ML-r2SCAN+rVV10 gives amorphous Mo58La23Ti12Al7 oxide (remark: a learned potential made the glass) a Young's modulus of 56 GPa.
ML-r2SCAN+rVV10 predicts that amorphous Fe39Si35K26 oxide (remark: a learned potential made the glass) has a Young's modulus of 47 GPa.
ML-r2SCAN+rVV10 predicts that Si-Al-La-O-N glass (cation ratio Si:Al:La = 49:38:13, N/(N+O) = 0.46) (remark: a learned potential made the glass) has a Young's modulus of 149 GPa.
ML-r2SCAN+rVV10 gives Ge–Sb–Te glass (24 at.% Ge, 32 at.% Sb and 44 at.% Te) (remark: a learned potential made the glass) a Young's modulus of 27 GPa.
ML-r²SCAN predicts that amorphous Ni57Zr23Si14Ta6 (remark: a learned potential made the glass; the modulus is about 15% above a fully relaxed glass's) has a Young's modulus of 129 GPa.
ML-r2SCAN+rVV10 predicts that amorphous In66Mo22Te12 oxide (remark: a learned potential made the glass) has a Young's modulus of 80 GPa.
ML-r²SCAN predicts that Zr–Ni–Pt–S glass (70 at.% Zr, 9 at.% Ni, 9 at.% Pt and 12 at.% S) (remark: a learned potential made the glass; the modulus is about 15% above a fully relaxed glass's) has a Young's modulus of 91 GPa.
ML-r²SCAN predicts that non-crystalline Ni–P (92 at.% Ni and 8 at.% P) (remark: a learned potential made the glass; the modulus is about 15% above a fully relaxed glass's) has a Young's modulus of 124 GPa.